Neural-network predictions for possibly hypothetical materials (not simulated directly).

Q: What does ML-DFT-r2SCAN give for amorphous SiO2/HfO2 with an oxide layer of 75% Rb and 25% Lu (remark: a learned potential made the glass; this method failed a lab check; the HfO2 is largely crystalline)?
A: The threshold shift is -1.69 V.

Q: What does ML-DFT-r2SCAN give for amorphous SiO2/HfO2 with an oxide layer of 75% Ra and 25% Sr (remark: a learned potential made the glass; this method failed a lab check; the HfO2 is largely crystalline)?
A: The threshold shift is -1.19 V.

Q: What does ML-DFT-r2SCAN give for an amorphous SiO2/HfO2 stack with an oxide layer whose cations are 75% promethium and 25% zirconium (remark: a learned potential made the glass; this method failed a lab check; the HfO2 is largely crystalline)?
A: The threshold shift is -0.44 V.

Task: estimate the ML-DFT-r2SCAN result for amorphous SiO2/HfO2 with an oxide layer of 50% Be and 50% Ho (remark: a learned potential made the glass; this method failed a lab check; the HfO2 is largely crystalline).
Answer: threshold shift -0.18 V

Q: What does ML-DFT-r2SCAN give for an amorphous SiO2/HfO2 stack with an oxide layer whose cations are 75% strontium and 25% thorium (remark: a learned potential made the glass; this method failed a lab check; the HfO2 is largely crystalline)?
A: The threshold shift is -0.98 V.

Task: estimate the ML-DFT-r2SCAN result for an amorphous SiO2/HfO2 stack with an oxide layer whose cations are 75% tantalum and 25% zirconium (remark: a learned potential made the glass; this method failed a lab check; the HfO2 is largely crystalline).
Answer: threshold shift -0.16 V

Q: What does ML-DFT-r2SCAN give for an amorphous SiO2/HfO2 stack with an oxide layer whose cations are 75% thallium and 25% barium (remark: a learned potential made the glass; this method failed a lab check; the HfO2 is largely crystalline)?
A: The threshold shift is -1.24 V.

Q: What does ML-DFT-r2SCAN give for an amorphous SiO2/HfO2 stack with an oxide layer whose cations are 75% beryllium and 25% barium (remark: a learned potential made the glass; this method failed a lab check; the HfO2 is largely crystalline)?
A: The threshold shift is -0.42 V.

Q: What does ML-DFT-r2SCAN give for an amorphous SiO2/HfO2 stack with an oxide layer whose cations are 75% strontium and 25% uranium (remark: a learned potential made the glass; this method failed a lab check; the HfO2 is largely crystalline)?
A: The threshold shift is -0.75 V.

Q: What does ML-DFT-r2SCAN give for amorphous SiO2/HfO2 with an oxide layer of 75% Mo and 25% Li (remark: a learned potential made the glass; this method failed a lab check; the HfO2 is largely crystalline)?
A: The threshold shift is -0.57 V.

Q: What does ML-DFT-r2SCAN give for amorphous SiO2/HfO2 with an oxide layer of 75% Sr and 25% V (remark: a learned potential made the glass; this method failed a lab check; the HfO2 is largely crystalline)?
A: The threshold shift is -0.92 V.

Q: What does ML-DFT-r2SCAN give for amorphous SiO2/HfO2 with an oxide layer of 50% Ga and 50% Sr (remark: a learned potential made the glass; this method failed a lab check; the HfO2 is largely crystalline)?
A: The threshold shift is -0.62 V.